Machine-learning estimates, not calculations

Calculations on In on Hf's site next to interstitial Mn in monoclinic HfO2 (P21/c) with ML-estimated hybrid DFT (HSE06) (remark: shallow levels aren't counted) yield a (+3/+2) charge transition level above the VBM of 1.74 eV.